# Values estimated by a neural network (not simulated directly)

Calculations on Ti4TeS2 (space group Cmcm, No. 63) with ML-r²SCAN yield a bulk modulus of 110 GPa.
Calculations on intermetallic Mn3Zn (space group Pm-3m, No. 221) with ML-r²SCAN yield a bulk modulus of 83 GPa.
With ML-r²SCAN+rVV10, we obtain for KYGe2Br8 (space group P-1, No. 2) a bulk modulus of 13 GPa.
Calculations on the zirconium cobalt silicide ZrCoSi (space group P-62m, No. 189) with ML-r²SCAN yield a bulk modulus of 165 GPa.
Calculations on ordered Cs0.25Li0.75PaBr6 (space group P-42m, No. 111) with ML-r²SCAN+rVV10 yield a bulk modulus of 11 GPa.
With ML-r²SCAN+U, we obtain for the lanthanum chromium tantalum oxide LaCrTaO6 (space group P-31c, No. 163) a bulk modulus of 145 GPa.
With ML-r²SCAN, we obtain for intermetallic CoNi2Cu (space group Fm-3m, No. 225) a bulk modulus of 201 GPa.
Calculations on YAgSi2 (space group Cmcm) with ML-r²SCAN yield a bulk modulus of 100 GPa.
Calculations on GaBi2Te (space group P4/mmm) with ML-r²SCAN+rVV10 yield a bulk modulus of 52 GPa.
With ML-r²SCAN, we obtain for intermetallic Zn2PdLi2 (space group Immm, No. 71) a bulk modulus of 68 GPa.
With ML-r²SCAN, we obtain for intermetallic Ti4Mo3Nb (space group Pmmm, No. 47) a bulk modulus of 167 GPa.
With ML-r²SCAN, we obtain for the cesium lanthanum fluoride Cs2LaF5 (space group Pnma, No. 62) a bulk modulus of 32 GPa.
Calculations on BiScO4 (space group P2/c) with ML-r²SCAN yield a bulk modulus of 154 GPa.
Calculations on SrSi2La2O8 (space group Pnma, No. 62) with ML-r²SCAN yield a bulk modulus of 106 GPa.
With ML-r²SCAN, we obtain for Mg9In4Ga6Ag18Pd3 (space group Imma, No. 74) a bulk modulus of 82 GPa.
With ML-r²SCAN, we obtain for Ba20Nb2Si3Ru5 (space group P4/mmm) a bulk modulus of 18 GPa.
Calculations on intermetallic Sr3Pt4Ga4 (space group I-43m, No. 217) with ML-r²SCAN yield a bulk modulus of 92 GPa.
Calculations on intermetallic MgRhIrAl (space group F-43m, No. 216) with ML-r²SCAN yield a bulk modulus of 192 GPa.
Calculations on Ag2C2O5 (space group P1, No. 1) with ML-r²SCAN yield a bulk modulus of 35 GPa.
With ML-r²SCAN, we obtain for the magnesium iridium silicide Mg2Ir3Si (space group Amm2, No. 38) a bulk modulus of 185 GPa.
Calculations on Na3Zn2Sn2SbAs4 (space group C2, No. 5) with ML-r²SCAN+rVV10 yield a bulk modulus of 38 GPa.
With ML-r²SCAN, we obtain for Ba3Hg2Po3Te3 (space group Imm2, No. 44) a bulk modulus of 28 GPa.
With ML-r²SCAN, we obtain for Hg2Ca3InSc5 (space group P-6m2) a bulk modulus of 47 GPa.
With ML-r²SCAN, we obtain for intermetallic LaRhZn3 (space group Cmcm, No. 63) a bulk modulus of 87 GPa.